Estimated by a model fitted to DFT

Calculations on Siᵢ diffusion in GaP (F4̄3m) (zinc-blende, doubly positive) with ML-predicted HSE06 yield a migration barrier of 1.25 eV. Calculations on Fe on Hf's site next to Lu on Hf's site in monoclinic HfO2 (P21/c) with ML-estimated HSE06 yield a complex binding energy (> 0 is attractive) for (Fe(Hf)-Lu(Hf))⁻³ formed from Fe(Hf)⁻² + Lu(Hf)⁻¹ of -0.36 eV. With surrogate HSE06, we obtain for the Se(Ge)-Te(Ge) complex in diamond-cubic Ge (remark: shallow levels aren't counted) a (+2/+1) level relative to the valence band maximum of 0.52 eV. With surrogate HSE06, we obtain for the Al(Ga)-Ti(In) complex in ZnGaInO₄ (P2/m) (atomically ordered alloy) a complex binding energy (> 0 is attractive) for (Al(Ga)-Ti(In))⁺¹ formed from Al(Ga)⁰ + Ti(In)⁺¹ of 0.01 eV. With ML-estimated HSE06, we obtain for the K(Ga)-N(O) complex in β-Ga₂O₃ (C2/m) a complex binding energy (> 0 is attractive) for n-type limit, E_F = E_c of -1.38 eV. With estimated r2SCAN, we obtain for V(Si)-mediated In(Si) diffusion in SiC (P6₃mc) (4H, singly negative) a migration barrier of 4.92 eV. Calculations on the Ca(Si)-Fᵢ complex in α-quartz SiO₂ with surrogate HSE06 yield a complex binding energy (> 0 is attractive) for (Ca(Si)-Fᵢ)⁺² formed from Ca(Si)⁺¹ + Fᵢ⁺¹ of 1.56 eV. With ML-predicted HSE06, we obtain for the Sc(W)-V(Se) complex in 2H-WSe₂ a complex binding energy (> 0 is attractive) for (Sc(W)-V(Se))⁺¹ formed from Sc(W)⁺¹ + V(Se)⁰ of 1.22 eV.